Surrogate-model predictions

1. Im-3m Na(110) on P42/mnm MgF2(100): ML-estimated r2SCAN+rVV10 (remark: this method failed a lab check: work of separation) work of separation 0.43 J/m²
2. LaRh(010) [Cmcm]/KNiF3(100) [Pm-3m] stack: ML-estimated r2SCAN+rVV10 (remark: this method failed a lab check: work of separation) work of separation 1.69 J/m²
3. Os(0001) [P63/mmc]/Zr5Al3C(0001) [P63/mcm] stack: ML-estimated r2SCAN+rVV10 work of separation 4.84 J/m²
4. Co(0001) [P63/mmc]/CdSnAs2(110) [I-42d] stack: ML-estimated r2SCAN+rVV10 (remark: this method failed a lab check: work of separation) work of separation 2.05 J/m²
5. Fm-3m CoSi2(110) on P-3m1 ZrSe2(0001): ML-estimated r2SCAN+rVV10 (remark: this method failed a lab check: work of separation) work of separation 0.57 J/m²
6. Pm(0001) [P63/mmc]/Ti8C5(0001) [R-3m] stack: ML-estimated r2SCAN+rVV10 work of separation 3.36 J/m²
7. CaGeN2(110) [I-42d]/Ca2Ge(001) [Pnma] stack: ML-estimated r2SCAN+rVV10 work of separation 1.32 J/m²
8. V2AlC(10-10) [P63/mmc]/InTe(100) [Fm-3m] stack: ML-estimated r2SCAN+rVV10 work of separation 1.08 J/m²
9. Al3Sc(111)/RuO2(110): ML-estimated r2SCAN+rVV10 (remark: this method has passed no lab check, and failed one on pairs that react) work of separation 4.2 J/m²
10. P4/mmm CoPt(001) on Pm-3m TaIr3(111): ML-estimated r2SCAN+rVV10 work of separation 4.83 J/m²
11. P-3m1 Ag2F(10-10) on P6/mmm YSi2(11-20): ML-estimated r2SCAN+rVV10 work of separation 1.66 J/m²
12. MnPd(110) [P4/mmm]/AlAs(110) [F-43m] stack: ML-estimated r2SCAN+rVV10 (remark: this method failed a lab check: work of separation) work of separation 1.92 J/m²
13. P213 FeSi(100) on Fm-3m GeTe(100): ML-estimated r2SCAN+rVV10 work of separation 2.25 J/m²
14. YPt2(111) [Fd-3m]/NbB2(0001) [P6/mmm] stack: ML-estimated r2SCAN+rVV10 work of separation 5.06 J/m²
15. Pm-3m ScPt3(111) on Fd-3m MgCu2(111): ML-estimated r2SCAN+rVV10 work of separation 3.62 J/m²
16. Gd2BiO2(101) [I4/mmm]/Y2BiO2(103) [I4/mmm] stack: ML-estimated r2SCAN+rVV10 work of separation 1.09 J/m²
17. YGe(001) [Cmcm]/K2Te(110) [Fm-3m] stack: ML-estimated r2SCAN+rVV10 (remark: this method failed a lab check: work of separation) work of separation 0.63 J/m²
18. ThRh3(100) [Pm-3m]/KF(100) [Fm-3m] stack: ML-estimated r2SCAN+rVV10 (remark: this method failed a lab check: work of separation) work of separation 0.46 J/m²
19. P21/c MoO2(010) on P-1 CaGe2O5(010): ML-estimated r2SCAN+rVV10 (remark: this method failed a lab check: work of separation) work of separation 1.27 J/m²
20. LaCuO3(01-12) [R-3c]/Ba2HfS4(001) [I4/mmm] stack: ML-estimated r2SCAN+rVV10 (remark: this method failed a lab check: work of separation) work of separation 1.18 J/m²
21. SmRh(110) [Pm-3m]/Ag(100) [Fm-3m] stack: ML-estimated r2SCAN+rVV10 work of separation 2.29 J/m²
22. Cu(111) [Fm-3m]/MgB4(101) [Pnma] stack: ML-estimated r2SCAN+rVV10 (remark: this method failed a lab check: work of separation) work of separation 2.41 J/m²
23. Mo(110) [Im-3m]/NiGe(011) [Pnma] stack: ML-estimated r2SCAN+rVV10 work of separation 3.39 J/m²
24. Sr2Ru3O10(10-1) [C2/m]/LiCoO2(10-14) [R-3m] stack: ML-estimated r2SCAN+rVV10 (remark: this method failed a lab check: work of separation) work of separation 1.77 J/m²
25. B(01-12) [R-3m]/NaF(100) [Fm-3m] stack: ML-estimated r2SCAN+rVV10 work of separation 0.53 J/m²
26. As2Se3(010) [P21/c]/KTbS2(10-14) [R-3m] stack: ML-estimated r2SCAN+rVV10 work of separation 0.3 J/m²
27. Co(111) [Fm-3m]/InSb(111)B [F-43m] stack: ML-estimated r2SCAN+rVV10 (remark: this method failed a lab check: work of separation) work of separation 2.32 J/m²
28. La(001)/LaGaO3(120): ML-estimated r2SCAN+rVV10 (remark: this method failed a lab check: a work of adhesion's change between two substrates) work of separation 2.25 J/m²
29. P-6m2 MoP(0001) on C2/m NbAs2(20-1): ML-estimated r2SCAN+rVV10 work of separation 4.13 J/m²
30. CuPd(110)/Ti-terminated Ti5Si3(0001): ML-estimated r2SCAN+rVV10 (remark: this method has passed no lab check, and failed one on pairs that react) work of separation 3.97 J/m²
31. Ru(10-10) [P63/mmc]/Cs2HgO2(101) [I4/mmm] stack: ML-estimated r2SCAN+rVV10 (remark: this method failed a lab check: work of separation) work of separation 1.5 J/m²
32. Co(0001)/LaB6(111): ML-estimated r2SCAN+rVV10 (remark: this method has passed no lab check, and failed one on pairs that react) work of separation 2.7 J/m²